glassy Zr<sub>22.8</sub>Mg<sub>15.8</sub>O<sub>61.4</sub> by ML-DFT (r2SCAN) (remark: a learned potential made the glass) -> dielectric constant κ (static) 19.3